Estimates, from a fitted model

# ML-estimated thermal conductivity [W/m·K]; ML-estimated bulk modulus [gigapascals]; ML-estimated formation enthalpy [eV/atom]; ML-estimated shear modulus G [gigapascals]; ML-estimated atomic volume [Å^3]
Al2SnO5 7.7 180 -2.87 92 10.74
KBiTeO 0.90 32.0 -1.03 15.5 27.5
CrSeTe [P-3m1, no. 164] 4.30 44.5 -0.48 22.5 22.2
BaPt2SiS6 1.58 43.6 -0.97 18.6 22.3
Ta4Mo3Pd2WSe20 4.30 46.9 -0.70 26.5 21.2
TaPtSb 4.92 173 -0.49 60 19.80
Sr2C0.5Si0.5 1.12 34.8 -0.24 18.5 30.8
Hf6Pd4Al3 12.4 146 -0.69 57 18.17
Zr5Pt3S0.045C0.255 2.65 164 -0.95 45.4 19.00
Ga4SnIr2Se7S4 1.95 44.3 -0.64 22.9 23.0
CdHfS3 1.63 65 -1.36 27.4 22.0
LiAs2O5 4.11 70 -1.67 40.8 11.56
Cs3Rh2I6Cl3 0.51 12.4 -1.13 6.6 36.6
Rb5W21Se23 [P63/m] 1.71 35.7 -0.62 20.2 23.5
Cs4Mn3As3Se9S10 0.85 16.9 -0.63 8.5 29.1
KCr3S5 2.44 68 -1.05 37.2 18.76
CrOF 8.3 126 -2.65 73 10.75
FeSb2O6 12.6 178 -1.63 81 11.37
Zn2Ge 21.4 71 -0.04 36.2 17.98
Ga0.91In0.09As0.079Sb0.921 7.2 57 -0.21 31.9 28.5
Nd0.02La0.98O 32.4 126 -3.13 65 17.26
K3Sb4As3Se3S9 0.73 19.0 -0.52 10.8 27.1
BeGeP2 56 93 -0.36 67 17.40
Tc4Bi2O17 1.53 38.0 -1.39 19.5 14.76